Estimated by a model fitted to DFT

Formula, Functional, Remark, Work of separation [J m-2]
TlInSe2(110) [I4/mcm] grown on Ga2Se3(010) [Cc], estimated r2SCAN+rVV10, -, 0.9
Ge2ON2(100) [Cmc21] grown on CuGaS2(101) [I-42d], estimated r2SCAN+rVV10, -, 1.7
YNiSb(110) [F-43m] grown on AgGaTe2(101) [I-42d], estimated r2SCAN+rVV10, -, 1.3
ScAlO3(100) [Pnma] grown on Rb2PbCl6(110) [Fm-3m], estimated r2SCAN+rVV10, -, 0.4
Pm-3m CsHgF3(110) on I-42m Cu2CdSnTe4(101), estimated r2SCAN+rVV10, -, 0.9
Sb2Te(0001) [P-3m1] grown on InAs(111)A [F-43m], estimated r2SCAN+rVV10, this method failed a lab check: work of separation, 0.4
Cu(100) [Fm-3m] grown on CaSb2O6(11-20) [P-31m], estimated r2SCAN+rVV10, this method failed a lab check: work of separation, 1.8
Rh(111) on Ta-ended TaB2(0001) (aluminium diboride structure), estimated r2SCAN+rVV10, "this method has passed no lab check, and failed one on pairs that react", 6.2
Co2MnAl(100) [Fm-3m] grown on ZrTe2(0001) [P-3m1], estimated r2SCAN+rVV10, -, 1.4
Li(110) [Im-3m] grown on Sr3SiO(010) [Pnma], estimated r2SCAN+rVV10, this method failed a lab check: work of separation, 1
C2/m MgV2O6(10-1) on P42/nmc HfO2(001), estimated r2SCAN+rVV10, -, 1.1
ThTe(111) [Pm-3m] grown on ScAs(100) [Fm-3m], estimated r2SCAN+rVV10, -, 1.5
P42/mnm CoGa3(111) on P-6m2 WN(0001), estimated r2SCAN+rVV10, -, 4.3
P4/mbm Nb3B2(111) on P-3m1 ZrTe2(0001), estimated r2SCAN+rVV10, -, 1.6
NbN(100) [Fm-3m] grown on InTe(100) [Fm-3m], estimated r2SCAN+rVV10, -, 1.3
MoSi2(110) [I4/mmm] grown on TaAs(101) [I41md], estimated r2SCAN+rVV10, -, 2.9
Pmmn Cu3Al(100) on P63/mmc AgCoO2(0001), estimated r2SCAN+rVV10, this method failed a lab check: work of separation, 2.3
C(100) [Fd-3m] grown on Sr2SnS4(100) [Ama2], estimated r2SCAN+rVV10, -, 0.7
Cu2CdGeSe4(001) [I-42m] grown on MgGeP2(001) [I-42d], estimated r2SCAN+rVV10, -, 0.9
Ce(111)/CuAl2-type Ta2Si(112) interface, estimated r2SCAN+rVV10, "this method has passed no lab check, and failed one on pairs that react", 3.3
ScAl3(111) [Pm-3m] grown on Bi2Te3(0001) [R-3m], estimated r2SCAN+rVV10, this method failed a lab check: work of separation, 0.7
Zr3AlN(021) [Cmcm] grown on Cu(110) [Fm-3m], estimated r2SCAN+rVV10, -, 3.6
I4/mmm WSi2(101) on P63/mmc Be(0001), estimated r2SCAN+rVV10, -, 2.7
Fe(100) [Im-3m] grown on CrB4(101) [Pnnm], estimated r2SCAN+rVV10, -, 4.2
Sc(0001)/molybdenum disilicide-type WSi2(001) interface, estimated r2SCAN+rVV10, "this method has passed no lab check, and failed one on pairs that react", 4
CdS(110) [F-43m] grown on ZrO2(100) [P42/nmc], estimated r2SCAN+rVV10, -, 0.6
Cu3Au(110) [Pm-3m] grown on YbIn(111) [Pm-3m], estimated r2SCAN+rVV10, -, 2.5
F-43m AlAs(110) on P63mc InN(11-20), estimated r2SCAN+rVV10, -, 1.6
ZnTe(110) [F-43m] grown on Rb2TeCl6(110) [Fm-3m], estimated r2SCAN+rVV10, -, 0.3
Ga(010)/olivine-type BeAl2O4(101) interface, estimated r2SCAN+rVV10, this method failed a lab check: a work of adhesion's change between two substrates, 0.9
I4/mcm V5Si3(100) on I4/mmm Sr4P2O(001), estimated r2SCAN+rVV10, this method failed a lab check: work of separation, 2
Fe2B(001) [I4/mcm] grown on TaIr3(100) [Pm-3m], estimated r2SCAN+rVV10, -, 5.6